These calculated values have been blurred a little, so none is exact

{"formula": "monoclinic HfO2", "sg": "P21/c", "case": "Mg-on-Hf substitution adjacent to Mg at a site normally held by Hf", "xc": "approximate HSE06", "remark": "the host may rearrange around Mg_Hf–Mg_Hf(-1)", "energy of the -1/-2 transition above the valence band top [eV]": 1.72}
{"formula": "bixbyite Sc2O3", "case": "first-neighbour pair formed by a single O vacancy and a single H interstitial", "xc": "approximate HSE06", "remark": "the atom fills the vacancy", "energy of the 0/-1 transition above the valence band top [eV]": 4.59}
{"formula": "zinc-blende GaP", "sg": "F-43m", "case": "Cd at a site normally held by Ga immediately neighbouring the Zn_Ga substitutional defect", "xc": "approximate HSE06", "(0/-1) level measured from the valence band maximum [eV]": -0.04}
{"formula": "cubic BN", "case": "1NN complex of the B monovacancy with the Si_B substitutional defect", "xc": "approximate HSE06", "E(0/-1) − E_VBM [eV]": 1.94}
{"formula": "bixbyite In2O3", "case": "Mg_In-V_In complex", "xc": "approximate HSE06", "remark": "Mg_In–v_In(-4) may not be converged", "E(-3/-4) − E_VBM [eV]": 2.9}
{"formula": "α-Al2O3", "case": "nearest-neighbour pair of substitutional Zr on the Al site and C on the O sublattice", "xc": "approximate HSE06", "transition level above valence band (0/-1) [eV]": 4.42}
{"formula": "4H-SiC", "case": "nearest-neighbor pair of a F_i interstitial and a C interstitial", "xc": "approximate HSE06", "-1/-2 level, VBM-referenced [eV]": 2.56}
{"formula": "zinc-blende SiGe", "sg": "F-43m", "case": "complex of an extra H atom between lattice sites and B substituting for Ge at nearest-neighbour separation, an ordered alloy", "xc": "approximate HSE06", "location of ε(0/-2) above the valence band edge [eV]": 0.52}
{"formula": "Hf0.5Zr0.5O2 in hafnia's polar orthorhombic form, with Hf and Zr in alternate (001) planes", "case": "H_i-H_i complex", "xc": "approximate HSE06", "thermodynamic charge transition level (+2/0) from the valence band [eV]": 3.23}
{"formula": "zinc-blende AlAs", "sg": "F-43m", "case": "complex of Si substituting for Al and a vacancy on the As site", "xc": "approximate HSE06", "remark": "Si_Al–v_As can rearrange into a lower defect", "transition level above valence band (+2/0) [eV]": 0.78}
{"formula": "monoclinic ZrO2", "case": "Ca_Zr-Ti_Zr complex", "xc": "approximate HSE06", "remark": "the host may rearrange around Ca_Zr–Ti_Zr(0)", "transition level above valence band (0/-2) [eV]": 1.14}
{"formula": "diamond-cubic Ge", "sg": "Fd-3m", "case": "Si replacing a Ge atom next to a missing Ge atom", "xc": "approximate HSE06", "0/-1 thermodynamic level (from VBM) [eV]": 0.56}
{"formula": "Si2N2O", "sg": "Cmc21", "case": "vacancy on the N sublattice adjacent to substitutional F on the O site", "xc": "approximate HSE06", "remark": "F_O–v_N(0) can rearrange into a lower defect; F_O–v_N can rearrange into a lower defect", "0/-1 level, VBM-referenced [eV]": 4.85}
{"formula": "rutile SnO2", "sg": "P42/mnm", "case": "H at an interstitial site adjacent to an empty Sn lattice site", "xc": "approximate HSE06", "remark": "v_Sn–H_i(+1) can rearrange into a lower defect; the host may rearrange around v_Sn–H_i(+1); the host may rearrange around v_Sn–H_i(0); v_Sn–H_i can rearrange into a lower defect", "ε(+1/0) above the valence band maximum [eV]": 1.29}
{"formula": "rhombohedral perovskite LaAlO3", "case": "complex of one Mg atom in place of a host Al atom and an empty La lattice site at nearest-neighbour separation", "xc": "approximate HSE06", "remark": "the host may rearrange around Mg_Al–v_La(0)", "ε(0/-3) − E_V [eV]": 0.69}
{"formula": "rutile TiO2", "sg": "P42/mnm", "case": "Al on Ti's site", "xc": "approximate HSE06", "remark": "sensitive to the host's soft mode", "location of ε(0/-1) above the valence band edge [eV]": 0.35}